Output of a DFT surrogate for known or invented materials (not calculations).

When the a-Al2O3/crystalline Ta3ZrC4 interface, with 4.5 O/nm² at the interface is calculated with ML-r2SCAN (remark: a learned potential made the glass; this method failed a lab check), the effective gate work function φm,eff is 4.00 eV.
We ran ML-r2SCAN on the a-HfO2/Ni3Ir interface (remark: a learned potential made the glass; this method failed a lab check) and found that its effective gate work function φm,eff is 4.38 eV.
We ran ML-r2SCAN on the a-HfO2/largely disordered Pb3Ti interface (remark: a learned potential made the glass; this method failed a lab check) and found that its effective gate work function φm,eff is 3.83 eV.
We ran ML-r2SCAN on the a-Al2O3/Hf3Ca interface, with 7 O/nm² at the interface (remark: a learned potential made the glass; this method failed a lab check) and found that its effective gate work function φm,eff is 3.15 eV.
When NiZr on amorphous HfSiO4 is calculated with ML-r2SCAN (remark: a learned potential made the glass; this method failed a lab check), the effective gate work function φm,eff is 3.94 eV.
We ran ML-r2SCAN on crystalline Mo3YN4 on amorphous Al2O3 with 7 O/nm² between them (remark: a learned potential made the glass; this method failed a lab check) and found that its effective gate work function φm,eff is 5.17 eV.
When the a-HfO2/BiSi interface, with 4.5 O/nm² at the interface is calculated with ML-r2SCAN (remark: a learned potential made the glass; this method failed a lab check), the effective gate work function φm,eff is 4.23 eV.
When the a-SiO2/BeSi3 interface is calculated with ML-r2SCAN (remark: a learned potential made the glass; this method failed a lab check), the effective gate work function φm,eff is 3.95 eV.
When the a-HfO2/crystalline Tl3RuC4 interface is calculated with ML-r2SCAN (remark: a learned potential made the glass; this method failed a lab check), the effective gate work function φm,eff is 4.01 eV.
We ran ML-r2SCAN on the a-SiO2/Hf3W interface (remark: a learned potential made the glass; this method failed a lab check) and found that its effective gate work function φm,eff is 3.65 eV.
We ran ML-r2SCAN on the a-ZrO2/Ru3Ni interface (remark: a learned potential made the glass; this method failed a lab check) and found that its effective gate work function φm,eff is 4.47 eV.
When the a-ZrO2/crystalline Ag3HfC4 interface, with 7 O/nm² at the interface is calculated with ML-r2SCAN (remark: a learned potential made the glass; this method failed a lab check), the effective gate work function φm,eff is 4.28 eV.